CuSc2O4 in C2/c was studied in ML-hybrid DFT (HSE06), where its predicted band gap equals 3.55 eV.